Machine-learning estimates, not calculations

* I4/mcm Zr2Si(101) on P63/mmc MnTe(10-12): ML-estimated r2SCAN+rVV10 (remark: this method failed a lab check: work of separation) work of separation W_sep 1.8 J/m^2
* Sb(0001) deposited on LiCl(001) (rock salt type): ML-estimated r2SCAN+rVV10 (remark: this method failed a lab check: a work of adhesion's change between two substrates) work of separation W_sep 0.23 J/m^2
* TiRe(100) grown on ZnGa₂O₄(110): ML-estimated r2SCAN+rVV10 (remark: this method failed a lab check: work of separation) work of separation W_sep 2.41 J/m^2
* Co(0001) on V-ended V2AlC(0001) (211 MAX structure): ML-estimated r2SCAN+rVV10 (remark: this method has passed no lab check, and failed one on pairs that react) work of separation W_sep 5.19 J/m^2
* Ru₅Si₃(010) grown on TiSe₂(0001): ML-estimated r2SCAN+rVV10 work of separation W_sep 1.3 J/m^2
* Ga(100) grown on Ru(0001): ML-estimated r2SCAN+rVV10 work of separation W_sep 3.68 J/m^2
* Cu(111) grown on tetragonal ZrO₂(001): ML-estimated r2SCAN+rVV10 (remark: this method failed a lab check: work of separation) work of separation W_sep 0.89 J/m^2
* Mo₂C(010) grown on NbIr(110): ML-estimated r2SCAN+rVV10 work of separation W_sep 5.05 J/m^2
* Mg₂Si(110) grown on NdRhO₃(100): ML-estimated r2SCAN+rVV10 work of separation W_sep 2.97 J/m^2
* Cmcm YGe(010) on F-43m InP(110): ML-estimated r2SCAN+rVV10 (remark: this method failed a lab check: work of separation) work of separation W_sep 1.54 J/m^2
* hexagonal Si₃N₄(101̄0) grown on Na₂HgO₂(001): ML-estimated r2SCAN+rVV10 work of separation W_sep 1.5 J/m^2
* CrB(111) grown on MgCl₂(0001): ML-estimated r2SCAN+rVV10 (remark: this method failed a lab check: work of separation) work of separation W_sep 0.24 J/m^2
* RuAl(110) deposited on SnO₂(100) (rutile type): ML-estimated r2SCAN+rVV10 (remark: this method failed a lab check: a work of adhesion's change between two substrates) work of separation W_sep 2.87 J/m^2
* Cu₂ZnGeTe₄(001) grown on Ba₃TiS₅(001): ML-estimated r2SCAN+rVV10 work of separation W_sep 1.13 J/m^2
* NbB₂(101̄1) grown on Ca₄Sb₂O(001): ML-estimated r2SCAN+rVV10 (remark: this method failed a lab check: work of separation) work of separation W_sep 1.12 J/m^2
* Fm-3m Pt(111) on P63/m Nb3S4(10-10): ML-estimated r2SCAN+rVV10 work of separation W_sep 2.34 J/m^2
* Pt₃Si(101̄) grown on MnTiO₃(011̄2): ML-estimated r2SCAN+rVV10 (remark: this method failed a lab check: work of separation) work of separation W_sep 1.54 J/m^2
* Y(0001) on LiCl(110) (rock salt structure): ML-estimated r2SCAN+rVV10 (remark: this method failed a lab check: a work of adhesion's change between two substrates) work of separation W_sep 0.73 J/m^2
* CuPN₂(100) grown on Sr₂NI(101̄4): ML-estimated r2SCAN+rVV10 work of separation W_sep 2.27 J/m^2
* P63/mmc Ti(0001) on Fm-3m Co2MnSn(100): ML-estimated r2SCAN+rVV10 work of separation W_sep 5.33 J/m^2
* Fm-3m CoSi2(110) on I4/mcm Co2B(211): ML-estimated r2SCAN+rVV10 work of separation W_sep 4.35 J/m^2
* Ta₂Si(101) grown on CaS(100): ML-estimated r2SCAN+rVV10 (remark: this method failed a lab check: work of separation) work of separation W_sep 1.34 J/m^2
* TbZn(110) grown on GdAlO₃(110): ML-estimated r2SCAN+rVV10 (remark: this method failed a lab check: work of separation) work of separation W_sep 1.68 J/m^2
* MnO₂(100) grown on CdSnP₂(110): ML-estimated r2SCAN+rVV10 work of separation W_sep 1.21 J/m^2
* MoC(101̄1) grown on ZnSe(110): ML-estimated r2SCAN+rVV10 (remark: this method failed a lab check: work of separation) work of separation W_sep 1.54 J/m^2
* P63/mmc PdTe(10-10) on F-43m GaP(100): ML-estimated r2SCAN+rVV10 (remark: this method failed a lab check: work of separation) work of separation W_sep 1.33 J/m^2
* I4/mcm TiSb2(101) on F-43m CdTe(110): ML-estimated r2SCAN+rVV10 (remark: this method failed a lab check: work of separation) work of separation W_sep 0.7 J/m^2
* MoB₂(101̄1) grown on YPO₄(100): ML-estimated r2SCAN+rVV10 (remark: this method failed a lab check: work of separation) work of separation W_sep 1.22 J/m^2
* Ba₂TiO₄(010) grown on TbVO₄(110): ML-estimated r2SCAN+rVV10 work of separation W_sep 1.07 J/m^2
* ScTe(101̄3) grown on ThNi₂(0001): ML-estimated r2SCAN+rVV10 work of separation W_sep 2.9 J/m^2
* KH(100) grown on Si(111): ML-estimated r2SCAN+rVV10 work of separation W_sep 0.55 J/m^2
* YPd₃(111) grown on CrB(010): ML-estimated r2SCAN+rVV10 work of separation W_sep 3.2 J/m^2